Surrogate-model predictions

zircon-type hafnium silicate, interstitial Zn (Zn_i) diffusion, +1 charge state
functional: estimated DFT-r2SCAN
migration barrier: 0.15 eV